Compound & Space group & Method & Elastic constant (C33) [GPa] \\
\hline
SiY3N2 & P63/mmc & ML-DFT-r2SCAN & 233 \\
Ga$_3$Fe$_2$Ni$_6$Au & P4/mmm & ML-DFT-r2SCAN & 218 \\
Zr3AuIn2 & P4/mmm & ML-DFT-r2SCAN & 162 \\
Sc2TiIr4Al & I4/mmm & ML-DFT-r2SCAN & 311 \\
SrYRh$_2$P$_2$ & P-3m1 & ML-DFT-r2SCAN & 134 \\
Sr8InGa2 & C2/m & ML-DFT-r2SCAN & 36 \\
Y$_2$Cu$_2$Sn & Immm & ML-DFT-r2SCAN & 116 \\
La$_3$Ni$_4$Ga$_2$ & C2/m & ML-DFT-r2SCAN & 111 \\